Read every value below as a machine-learned estimate of what the stated method would give, not as a calculation or measurement. Some random noise has been added.

What does ML-predicted r2SCAN give for the minimum segregation energy (interface minus semiconductor interior, at the most favourable site) of an interface between YPd3 and Si(001) containing interstitial Zn (remark: an idealized interface)? about -1.65 eV.
Property: dopant segregation energy; system: an interstitial F atom where a-HfO2 meets Si(001) (remark: an idealized interface; a learned potential made the glass); ML-predicted r2SCAN value: -2.37 eV.
The short answer is that the ML-predicted r2SCAN segregation energy per dopant atom for Cu at an interstitial site located at the Si(001)/a-SnO2 boundary (remark: an idealized interface; a learned potential made the glass) is -0.8 eV.
In the ML-predicted r2SCAN description of the Sc5Si3 (Mn5Si3 type)/Si(111) interface with one Sc atom in an interstitial position (remark: an idealized interface), the segregation energy (negative when the best interface site is more stable than a site inside the semiconductor) is -2.1 eV.
The ML-predicted r2SCAN prediction for the solute segregation energy (energy with the dopant at its preferred interface site less that with it in the semiconductor) of a single C interstitial at the W/Si(001) interface (remark: an idealized interface) is about -3.4 eV.
Checked the ML-predicted r2SCAN interface segregation energy (lowest-energy interface site minus semiconductor bulk site) for a single vanadium interstitial sitting between the V3Si film and the Ge(001) surface (remark: an idealized interface) and got -3.33 eV.
In the ML-predicted r2SCAN description of a single H interstitial at the plane of contact between Pt2Ge and Si(001) (remark: an idealized interface), the interface segregation energy (referenced to the dopant inside the semiconductor, negative if the best interface site attracts it) is -1.2 eV.
The table lists the ML-predicted r2SCAN segregation energy (energy change on moving the dopant from inside the semiconductor to its most stable interface site) for an interface between Er5Si3 (Mn5Si3 type) and Si(111) containing interstitial Ru (remark: an idealized interface) as -1.9 eV.
The predicted dopant segregation energy (best interface site relative to the semiconductor interior, negative if the interface is preferred) for a single Al interstitial at an interface site in the NiAl/Ge(110) stack (remark: an idealized interface), using ML-predicted r2SCAN, is -2.3 eV.
The segregation energy (energy change on moving the dopant from inside the semiconductor to its most stable interface site) that ML-predicted r2SCAN assigns to the Pt_i defect at the interface of Hf on Ge(001) (remark: an idealized interface) is about -3.0 eV.
Evaluating the bulk-to-interface transfer energy (dopant energy at the best interface site minus that in the semiconductor) for interstitial W at the buried interface of YB2-covered Ge(001) (remark: an idealized interface) with ML-predicted r2SCAN gives about -2.89 eV.
With ML-predicted r2SCAN, the best-site segregation energy for the Co_i defect at the interface of a-AlO1.29N0.14 on Si(001) (remark: an idealized interface; a learned potential made the glass) is about 0.11 eV.
